Estimates, from a fitted model

# ML-estimated Debye temperature θ_D [K]; ML-estimated highest optical phonon frequency [THz]
Al2Fe | 596 13
Ta$_3$BSe$_6$ | 219 19
EuFe (space group Pm-3m, No. 221) | 184 5.7
SrSiP | 351 15
Cu$_2$CdSnS$_{0.1}$Se$_{3.9}$ | 222 8.0
HoGa$_4$ | 274 7.3
FeMnPt$_2$ | 308 6.9
HfPt$_2$Sn | 191 4.7
YIr$_3$ | 197 7.2
CoNbVSi | 441 11
RhHf2S4 | 265 11
GdAu$_2$Sc$_2$ | 201 6.2
LiEuMo$_2$O$_8$ | 354 28
Pt$_{0.99}$Rh$_{0.01}$ | 237 5.7
HCoVO$_4$ (space group Pnma, No. 62) | 469 54
Al$_4$Dy$_2$Si$_2$Fe | 408 12